Machine-learning estimates, not calculations

Within ML-estimated r2SCAN+rVV10, rhombohedral ZnPtF6(12-32) covered by SiO2(101) (P4_12_12) is found to have a work per unit area to separate the interface into two free surfaces of 1.86 J/m².

Within ML-estimated r2SCAN+rVV10, R-3m SrSn2As2(0001) on Ibam V6Si5(110) is found to have a work per unit area to separate the interface into two free surfaces of 1.28 J/m².

Im-3m Cs(110) on Fm-3m CoSi2(111) was studied in ML-estimated r2SCAN+rVV10, where its work per unit area to separate the interface into two free surfaces equals 1.15 J/m².

Sr(001) on Ti-ended CaTiO3(010) (orthorhombic perovskite structure) was studied in ML-estimated r2SCAN+rVV10 (remark: this method failed a lab check: a work of adhesion's change between two substrates), where its reversible work per unit area to separate the interface into two free surfaces equals 1.73 J/m².

orthorhombic ZrGe2(001) covered by AuCu3-type TmIn3(110) was studied in ML-estimated r2SCAN+rVV10, where its work per unit area to separate the interface into two free surfaces equals 1.71 J/m².

columbite CaNb2O6(100) covered by perovskite YScO3(001) was studied in ML-estimated r2SCAN+rVV10, where its work per unit area to separate the interface into two free surfaces equals 1.03 J/m².

Within ML-estimated r2SCAN+rVV10, Fm-3m Pd(100) on P4/mmm TiAl(101) is found to have a work per unit area to separate the interface into two free surfaces of 4.82 J/m².

Within ML-estimated r2SCAN+rVV10, antifluorite Na2O(110) covered by cubic MgAg(110) (remark: this method failed a lab check: work of separation) is found to have a work per unit area to separate the interface into two free surfaces of 1.22 J/m².

Within ML-estimated r2SCAN+rVV10, cubic AcH2(111) covered by tetragonal MoSi2(101) is found to have a work per unit area to separate the interface into two free surfaces of 1.84 J/m².

Within ML-estimated r2SCAN+rVV10, tetragonal CoGa3(001) covered by orthorhombic NiSi(111) is found to have a work per unit area to separate the interface into two free surfaces of 2.95 J/m².

Within ML-estimated r2SCAN+rVV10, the TiAl-terminated antiperovskite-structured Ti3AlC(001)/Rh(111) interface (remark: this method has passed no lab check, and failed one on pairs that react) is found to have a reversible work per unit area to separate the interface into two free surfaces of 4.83 J/m².

tetragonal SrMoO4(001) covered by fcc Pb(100) was studied in ML-estimated r2SCAN+rVV10 (remark: this method failed a lab check: work of separation), where its work per unit area to separate the interface into two free surfaces equals 0.36 J/m².

cubic ScPd3(111) covered by orthorhombic Cu3Sn(100) was studied in ML-estimated r2SCAN+rVV10, where its work per unit area to separate the interface into two free surfaces equals 3.29 J/m².

monoclinic TaAs2(10-1) covered by cubic TaN(100) was studied in ML-estimated r2SCAN+rVV10, where its work per unit area to separate the interface into two free surfaces equals 1.76 J/m².

Within ML-estimated r2SCAN+rVV10, L21 Co2FeAl(110) covered by orthorhombic CrB(010) is found to have a work per unit area to separate the interface into two free surfaces of 4.78 J/m².

Within ML-estimated r2SCAN+rVV10, monoclinic Te2O5(100) covered by tetragonal FePd(101) (remark: this method failed a lab check: work of separation) is found to have a work per unit area to separate the interface into two free surfaces of 2.78 J/m².